Machine-learning estimates, not calculations

ML-predicted HSE06 run on monoclinic ZrO2 in P21/c, F on O's site next to Te on O's site finished: equilibrium binding energy at the conduction band's bottom = 0.74 eV
ML-HSE06 run on MgO in Fm-3m, substitutional manganese on the magnesium sublattice beside substitutional carbon on the magnesium sublattice finished: pair binding energy at total charge +4 = -0.44 eV